Machine-learning estimates, not calculations

wurtzite GaN (No. 186), O–C defect pair (O_N–C_i) by ML-predicted hybrid DFT (HSE06) => E_bind for neutral defects (energy cost of separating the pair) 1.45 eV
cubic diamond (C), Pt–Mn defect pair (Pt_C–Mn_i) by surrogate hybrid DFT (HSE06) => E_bind for EF = Ev + Eg/2 (energy cost of separating the pair) 3.74 eV
beta-Si3N4, Ag–vacancy defect pair (Ag_Si–Va_N) by ML-estimated hybrid DFT (HSE06) => E_bind for EF = Ev + Eg/2 (energy cost of separating the pair) 4.46 eV
α-quartz SiO2, P–Cu defect pair (P_O–Cu_i) by ML-hybrid DFT (HSE06) => E_bind for P_O^{×} + Cu_i^{•} -> (P_O–Cu_i)^{•} (energy cost of separating the pair) 1.23 eV
4H-SiC, Nb–H defect pair (Nb_Si–H_i) by surrogate hybrid DFT (HSE06) => E_bind for Nb_Si^{×} + H_i′ -> (Nb_Si–H_i)′ (energy cost of separating the pair) 0.94 eV
monoclinic HfO2, Ag–N defect pair (Ag_Hf–N_O) by ML-estimated hybrid DFT (HSE06) => E_bind for Ag_Hf′ + N_O^{••••} -> (Ag_Hf–N_O)^{•••} (energy cost of separating the pair) 3.15 eV
diamond cubic Si, As–Pd defect pair (As_Si–Pd_Si) by estimated hybrid DFT (HSE06) => E_bind for As_Si^{•} + Pd_Si^{×} -> (As_Si–Pd_Si)^{•} (energy cost of separating the pair) 0.46 eV
h-BN, Sc–Si defect pair (Sc_B–Si_N) by estimated hybrid DFT (HSE06) => E_bind for EF = Ev + Eg/2 (energy cost of separating the pair) 0.82 eV
bixbyite In2O3 (Ia-3), Te on O's site next to interstitial F by estimated hybrid DFT (HSE06) => E_bind for EF = Ev + Eg/2 (energy cost of separating the pair) 1.46 eV
2H-WSe2, complex formed by Mg on the W site and vanadium at an interstitial site by ML-hybrid DFT (HSE06) => E_bind for neutral defects (energy cost of separating the pair) 3.23 eV
wurtzite BeO (No. 186), Ni–Ni defect pair (Ni_Be–Ni_i) by surrogate hybrid DFT (HSE06) => E_bind for EF = Ev + Eg/2 (energy cost of separating the pair) 0.91 eV
alpha-Al2O3 (R-3c), C on Al's site next to interstitial Cu by ML-predicted hybrid DFT (HSE06) => E_bind for C_Al′′′ + Cu_i^{×} -> (C_Al–Cu_i)′′′ (energy cost of separating the pair) 4.67 eV